{"compound": "CsCdBr₃ (cesium cadmium bromide)", "space_group": "P1", "method": "ML-r2SCAN+rVV10 shifted to the HSE06 gap", "real part of the complex refractive index at 589 nm": 1.9}